{"formula": "a-SiO2 covered by crystalline Sc3ZrC4", "xc": "ML-r2SCAN", "remark": "a learned potential made the glass; this method failed a lab check", "effective work function [eV]": 3.47}
{"formula": "GeMnSeO6", "sg": "P-31c, #163", "case": "temp. 300 K", "xc": "ML-r2SCAN+U", "κ_lat without phonon-isotope scattering [W/m·K]": 12.4}
{"formula": "Ca(001) on a NaTaO3(001) (orthorhombic perovskite type) substrate", "xc": "ML-r2SCAN+rVV10", "remark": "this method failed a lab check", "ideal work of separation (W_sep) [J m⁻²]": 1.60}
{"formula": "junction between PbTiO3 and Sr0.5Ca0.5Zr0.5Ti0.5O3 on a (001) SrTiO3 substrate", "xc": "an ML model of a dielectric-dependent hybrid + spin-orbit coupling", "remark": "this method failed a lab check", "band offset VBM(first layer) − VBM(second layer) [eV]": 1.45}
{"formula": "BaSnO3", "sg": "Pm-3m, #221", "case": "H_{i} defect", "xc": "ML-HSE06", "remark": "further charges may be stable", "(1+/0) charge transition level above the VBM [eV]": 2.53}
{"formula": "rhombohedral Bi2GeTe4(0001) grown on cubic Sc2O3(110)", "xc": "ML-r2SCAN+rVV10", "remark": "this method failed a lab check", "separation work [J m⁻²]": 0.38}
{"formula": "a-As-Te-Sb-Si (27 at.% Te, 26 at.% Sb and 6 at.% Si, balance As)", "xc": "an ML model of a learned potential", "specific mass [g cm⁻³]": 5.41}
{"formula": "1L BiOCl supported on TaN(100)", "xc": "ML-r2SCAN+rVV10", "rigid work of separation [J m⁻²]": 1.20}
{"formula": "a-Se-S-Ge (42 at.% S and 11 at.% Ge, balance Se)", "xc": "ML-r2SCAN+rVV10", "remark": "a learned potential made the glass", "gravimetric density [g cm⁻³]": 3.30}
{"formula": "a-Te-Si-O (cation ratio Te:Si = 51:49)", "xc": "ML-r2SCAN", "remark": "a learned potential made the glass", "DC dielectric constant": 10.5}
{"formula": "Pr4O4(PO4)Cl", "sg": "Pmn21, #31", "xc": "ML-r2SCAN", "hole effective mass [m_e]": 5.5}
{"formula": "Cu2Se3", "sg": "P2/m, #10", "xc": "ML-r2SCAN+rVV10", "predicted Eg [eV]": 0.00}
{"formula": "LaAlN2", "sg": "Pmc21, #26", "xc": "ML-HSE06", "ε∞": 6.09}
{"formula": "Sr2In3Sn2", "sg": "C2/m, #12", "case": "(201) surface", "xc": "ML-r2SCAN", "surface energy σ [J m⁻²]": 0.50}
{"formula": "Li10EuY9Te8O44", "sg": "C2/c, #15", "xc": "ML-r2SCAN", "ΔHf [eV atom⁻¹]": -2.40}
{"formula": "Ba2Rh", "sg": "Fm-3m", "xc": "ML-r2SCAN", "bulk modulus [GPa]": 24.3}